ML estimates (not calculations).

Compound	Functional	Interface dipole Δ [eV]
LiCl(100) [Fm3̄m]/BaSrTi₂O₆(110) [I4mm] [perovskite (100)]	ML-r²SCAN+rVV10	0.47
SrZn₂As₂(0001) [P3̄m1]/YPO₄(110) [I4₁/amd]	ML-r²SCAN+rVV10	0.40